Neural-network predictions (not first-principles results):

ML-r2SCAN meta-GGA predicts that Sr2Ca3O5 [R-3m] has a cohesive energy of 5.52 eV/atom.

ML-r2SCAN and HSE06 gives GaCoSc3S7 [P63] a size of hydrostatic d of 4.37 pC/N.

ML-r2SCAN meta-GGA gives AgZnPd6 [Fmmm] a width of hyperbolic range of 0.000 eV.

ML-r2SCAN meta-GGA gives BiPd2Y2 [P4/mbm] a permittivity at 633 nm (ε2) of 19.0.